Machine-learning estimates, not calculations

| formula | space group | system | functional | result |
|---|---|---|---|---|
| zinc-blende InP | F-43m | Be_In-C_P pair | ML-HSE06 | binding energy (positive if they attract) (Be_In(-1) + C_P(-1) → Be_In–C_P(-2)) -0.63 eV |
| polar orthorhombic HfO2 | - | nearest-neighbor pair of a vacant Hf site and Al substituting for Hf | surrogate HSE06 | E_B (neutral) 1.16 eV |
| hafnon, HfSiO4 | - | first-neighbour pair formed by Ba on the Si sublattice and substitutional As on the O site | ML-HSE06 | binding energy (attraction positive) for As_O(+3) + Ba_Si(0) → As_O–Ba_Si(+3) 5.26 eV |
| zinc-blende ZnSe | F-43m | substitutional indium on the zinc sublattice paired with magnesium in place of one zinc atom | ML-estimated HSE06 | binding energy in the neutral charge state 0.05 eV |
| silicon | - | P_Si-Mn_i complex | surrogate HSE06 | binding energy at E_F = mid-gap -0.28 eV |
| wurtzite GaN | - | Ca on Ga's site next to Ni on Ga's site | estimated HSE06 | binding energy when E_F lies at the conduction band's bottom -0.37 eV |
| β-Ga2O3 | C2/m | vacancy of O next to interstitial Li | ML-estimated HSE06 | pair binding energy at total charge +1 0.17 eV |
| fluorite CeO2 | - | complex of Sc replacing a Ce atom and a C atom at an interstitial site | ML-estimated HSE06 | binding energy for Sc_Ce(-1) + C_i(+4) → Sc_Ce–C_i(+3) 1.78 eV |
| θ-Al2O3 | C2/m | S_O substitution beside silver on the aluminum site | estimated HSE06 | neutral binding energy 2.72 eV |
| monoclinic ZrO2 | - | Be on Zr's site next to Cl on O's site | estimated HSE06 | binding energy for E_F pinned at the conduction band's bottom 1.79 eV |
| 3C-SiC | - | one Cu atom in an interstitial position next to one Te atom in place of a host Si atom | ML-estimated HSE06 | complex binding energy with E_F at the conduction band's bottom 1.28 eV |
| Hf0.5Zr0.5O2 in hafnia's polar orthorhombic form, with Hf and Zr in alternate (001) planes | - | Na on Hf's site next to interstitial Na | ML-HSE06 | binding energy associated with Na_Hf(-3) + Na_i(+1) → Na_Hf–Na_i(-2) 1.02 eV |
| α-quartz GeO2 | P3121 | Cl atom occupying an O site next to an O vacancy | ML-estimated HSE06 | pair binding energy (Cl_O(0) + v_O(0) → Cl_O–v_O(0)) 0.54 eV |
| wurtzite ZnO | P63mc | 1NN complex of an interstitial Li atom with the Sn-on-Zn substitution | surrogate HSE06 | pair binding energy at total charge +1 0.06 eV |
| C | Fd-3m | nearest-neighbour pair of As on the C sublattice and an interstitial O atom | ML-HSE06 | binding energy in the neutral charge state 0.69 eV |
| zinc-blende CdTe | - | F on Te's site next to Ga on Cd's site | ML-estimated HSE06 | pair binding energy (F_Te(-1) + Ga_Cd(+1) → F_Te–Ga_Cd(0)) 0.63 eV |